compound & symmetry & case & theory & remark & result \\
\hline
Mo2N on ZnO(000-1) & - & - & ML-r2SCAN with HSE06 band edges & this method failed a lab check & n-type Schottky barrier 0.28 eV \\
O$_5$Sr$_4$Tl & I4/m, #87 & - & ML-r²SCAN & - & estimated VBM–CBM gap 0.00 eV \\
amorphous Si$_8$Ge$_4$Se$_{74}$S$_{14}$ & - & - & ML-r2SCAN+D3 & a learned potential made the glass & E$_{form}$ -0.07 eV per atom \\
Mg$_2$NiO$_4$Tc & Pmn2$_1$, #31 & - & ML-r²SCAN & - & estimated VBM–CBM gap 0.57 eV \\
SrZn(CO3)2 & Cc & - & ML-r²SCAN & - & static ε$_r$ 9.0 \\
amorphous Sb$_{57}$Ag$_4$Se$_{39}$ & - & - & ML-r2SCAN+rVV10 & a learned potential made the glass & volumetric mass density 5.76 g/cm³ \\
Y4InN3 & P63/mmc & - & ML-r²SCAN & - & compression modulus 119 GPa \\
MnFe24Si28 & R-3m & - & ML-r²SCAN & - & ρ(300 K) 35.3 uOhm cm \\
Cs$_3$Cu$_5$O$_4$ & C2/m, #12 & - & ML-r²SCAN & - & shear modulus μ 6.7 GPa \\
amorphous Sb$_{30}$As$_{18}$Ge$_9$Te$_{31}$Se$_{12}$ & - & - & ML-r2SCAN+D3 & a learned potential made the glass & E$_{form}$ 0.01 eV per atom \\
single-layer PdSe$_2$ on an Al (100) electrode & - & - & ML-r2SCAN+rVV10 with HSE06 band edges & this method failed a lab check & n-type Schottky barrier 1.07 eV \\
ordered Ta$_{0.5}$Nb$_{0.5}$SiP & C222$_1$, #20 & - & ML-r2SCAN, quasi-harmonic to first order & - & r²SCAN orientation-averaged coefficient of linear thermal expansion at 300 K 6.8 ×10⁻⁶ K⁻¹ \\
Ni$_5$Sn$_2$ & Pnma, #62 & - & ML-r²SCAN & - & enthalpy of formation -0.09 eV per atom \\
amorphous Si$_{0.8}$Al$_{0.07}$Sc$_{0.08}$Ti$_{0.05}$O$_{1.598}$N$_{0.218}$ & - & - & ML-HSE & a learned potential made the glass & estimated energy gap including band tails 4.07 eV \\
vanadium & P6$_3$/mmc, #194 & isolated Y solute atom & ML-r²SCAN & - & E$_{sol}$ relative to the pure solute element 2.44 eV \\
single-layer BiOBr on an As (0001) electrode & - & - & ML-r2SCAN+rVV10 with HSE06 band edges & this method failed a lab check & n-type Schottky barrier -0.14 eV \\